{"compound": "Ba₂MgRhO₆", "space_group": "I4/m", "system": "T/K = 300", "method": "ML-r2SCAN", "isotopically pure lattice thermal conductivity [W/(m K)]": 4}
{"compound": "Ti₃Ni₄Sb₄", "space_group": "Pc", "system": "T/K = 300", "method": "ML-r2SCAN+rVV10", "isotopically pure lattice thermal conductivity [W/(m K)]": 8}